Estimates for ideal, clean interfaces

* Pm-3m NdCd (110) on top of Pm-3m LaCd (100): estimated r²SCAN+rVV10 work of separation 1.82 J/m²
* P6_3/mmc Ho (10-11) on top of P6_3mc GaN (10-10): estimated r²SCAN+rVV10 (remark: this method failed a lab check: work of separation) work of separation 2.96 J/m²
* Ia-3 AgSbF6(100) on Pm-3m Mg3NF3(100): estimated r²SCAN+rVV10 work of separation 1.13 J/m²
* Sn (100) in contact with La-terminated La2SiO5 (010) (X1 oxyorthosilicate type): estimated r²SCAN+rVV10 (remark: this method failed a lab check: a work of adhesion's change between two substrates) work of separation 0.71 J/m²